Machine-learning estimates, not calculations

| crystal | method | remark | result |
|---|---|---|---|
| ZrTe(10-10) on top of Ta2N(0001) | estimated r2SCAN+rVV10 | - | work of separation per unit area 2.41 J/m² |
| RuO2(110) on top of CuMnAs(100) | estimated r2SCAN+rVV10 | - | work of separation per unit area 2.62 J/m² |
| Al3Sc(111) on a valentinite-structured Sb2O3(100) substrate | estimated r2SCAN+rVV10 | this method failed a lab check: a work of adhesion's change between two substrates | interface separation energy 0.48 J/m² |
| Fe2B(211) on top of TiSi2(021) (Cmcm) | estimated r2SCAN+rVV10 | - | work of separation per unit area 3.56 J/m² |
| LaRh2(111) on top of cubic GaN(111)A | estimated r2SCAN+rVV10 | this method failed a lab check: work of separation | work of separation per unit area 2.98 J/m² |
| NbC(100) on top of Ir3Si(001) | estimated r2SCAN+rVV10 | - | work of separation per unit area 4 J/m² |
| Fd-3m YPt2(111) on Pm-3m VRh3(100) | estimated r2SCAN+rVV10 | - | work of separation per unit area 4.37 J/m² |
| Cu3Al(001) on top of BaMg2P2(0001) | estimated r2SCAN+rVV10 | this method failed a lab check: work of separation | work of separation per unit area 1.43 J/m² |